This document contains no calculations or measurements, only machine-learned estimates of what each named method would give. Some random noise has been added.

We consider Ag(111) on Ta-terminated TaN(0001) (tungsten carbide structure) with N at a dose of 1.2e15 cm^-2 where the two meet (remark: not checked against measurements), for which the estimated DFT-r2SCAN relaxed work of separation (impurity left on the energetically preferred surface) is 0.5 J/m^2.
The entry for an interface holding an amount of Ti equivalent to 0.56 ML between Ni(001) and HfO2(001) (baddeleyite structure) (remark: not checked against measurements) records the estimated DFT-r2SCAN relaxed separation energy per unit area as 2.9 J/m^2.
Going by estimated DFT-HSE06, the complex binding energy for neutral defects (> 0 is attractive) for the Au–Pd complex (Au_Ge–Pd_Ge) in zincblende SiGe (ordered alloy structure) should be 0.4 eV.
The estimated DFT-r2SCAN number for the segregation energy per dopant atom of an interstitial Al atom at the interface between Os and Ge(100) (remark: an idealized interface) is -3.5 eV.
Estimated DFT-HSE06 | Ag on Zn's site next to interstitial Cr in zinc-blende ZnS (F-43m) | binding energy (positive if they attract) (between neutral defects) | 3.62 eV
Estimated r2SCAN+rVV10 work of separation (relaxed separated slabs minus the joined interface, per unit area, with the impurity on its preferred side) for the Sb(0001)/WO2(111) (tugarinovite structure) interface with an amount of Si equivalent to 0.57 ML (remark: this method has passed no lab check, and failed one on pairs that react): 1.05 J/m^2.
Modelling the Ag(i)–Hf(i) complex in beta-Ga2O3 with estimated DFT-HSE06, one finds that the pair binding energy (isolated defects minus complex) for neutral pair from neutral constituents is -0.57 eV.
Estimated DFT-HSE06 pair dissociation energy (energy needed to split the neutral pair into isolated neutral defects) for the S monovacancy and Re occupying one Mo site on neighbouring sites in ML MoS2: 1.2 eV.
For a system consisting of the N_i–Si_Sn pair in α-SnO (#129), the estimated DFT-HSE06 binding energy (positive if they attract) (between neutral defects) is about 2.23 eV.
The value we adopt for the estimated DFT-r2SCAN dopant segregation energy of substitutional As on the Ge site at an interface site in the Zr (hcp)/Ge(111) stack (remark: an idealized interface) is -1.8 eV.
Using estimated DFT-r2SCAN, we find that the segregation energy for substitutional Sb in the interfacial region of Zn/Si(110) (remark: an idealized interface) is about -0.6 eV.
Entry for Re on Ga's site next to interstitial Zn in zinc-blende GaAs (F-43m): estimated DFT-HSE06 Eb (neutral defects, isolated defects minus complex) = 1.0 eV.
Modelling a vacancy of Si next to Mg on Si's site in zinc-blende SiGe (F-43m, an ordered alloy) with estimated DFT-HSE06, one finds that the binding energy Eb for neutral pair from neutral constituents (energy cost of separating the pair) is 2.4 eV.
